Machine-learning estimates, not calculations

tetragonal ZnSb2O6(100)/hexagonal BaNiO3(11-20); estimated r2SCAN+rVV10; W_sep 1.02 J m-2
hexagonal Ni3N(0001)/cubic Mg2Sn(111); estimated r2SCAN+rVV10 (remark: this method failed a lab check: work of separation); W_sep 2.72 J m-2
cubic Pt(111)/tetragonal HgCdTe2(100) [zincblende (110)]; estimated r2SCAN+rVV10 (remark: this method failed a lab check: work of separation); W_sep 1.65 J m-2
Zr(0001) on α-silicon nitride-structured Si3N4(10−10); estimated r2SCAN+rVV10 (remark: this method failed its lab check); W_sep 3.57 J m-2
hexagonal TaB2(10-12)/tetragonal MgSiAs2(101); estimated r2SCAN+rVV10 (remark: this method failed a lab check: work of separation); W_sep 2.46 J m-2
R32 Ni3Se2(01-12) on P63mc InN(11-20); estimated r2SCAN+rVV10 (remark: this method failed a lab check: work of separation); W_sep 0.77 J m-2
orthorhombic Zr2Se(100)/orthorhombic TaB(010); estimated r2SCAN+rVV10; W_sep 3.19 J m-2
P42/mnm TaO2(100) on Fm-3m ScAs(100); estimated r2SCAN+rVV10; W_sep 1.27 J m-2
orthorhombic CoGe2(110)/tetragonal AgGaS2(101); estimated r2SCAN+rVV10 (remark: this method failed a lab check: work of separation); W_sep 1.56 J m-2
Imm2 Cu2SnTe3(010) on P63/m Nb3Se4(10-10); estimated r2SCAN+rVV10; W_sep 0.95 J m-2
Fm-3m Ca(100) on Pm-3m ScPt3(100); estimated r2SCAN+rVV10; W_sep 3.42 J m-2
cubic InP(100)/hexagonal InGaO3(11-20); estimated r2SCAN+rVV10; W_sep 1.5 J m-2